Estimates, from a fitted model

For each compound: ML-estimated thermal conductivity [W/(m K)]; ML-estimated melting temperature T_m [K]
CeOSbS2 | 0.91, 1400
Eu3Al2P4 | 2.74, 1800
Li9YTe6 | 1.72, 1300
Zr2Be3S7 | 2.55, 1600
Ba2Li2LuBi5F24 | 0.65, 930
CeCoSb | 2.28, 1600
Cu3NbS3.93Se0.07 | 3.82, 1400
TlSbO2 | 2.03, 910
Al2In4SiSe7 | 0.55, 880
Sm2Cd5Au3O9F7 | 1.40, 1300
Li2BeBr4 | 1.06, 630
Ru6CoSb2 | 15.0, 1700
Li4NbO4 | 3.89, 1500
Sr6Ru2ON6 | 2.26, 1500
AgCr1.6Sn0.4S4 | 1.28, 1400
KLuO2 | 5.8, 2200
LuBiO3 | 1.67, 1700
La1.97Cu0.03O3 | 3.35, 2400
KAg5O3 | 1.04, 1000
Y0.8Ga0.2AgO2 | 2.67, 1700
YbTiSmF10 | 1.63, 1200
Ba2GaGe4As5 | 1.45, 1200
trifluoroarsine | 1.29, 300
Rb6Tl2Pb3Cl24 | 0.491, 630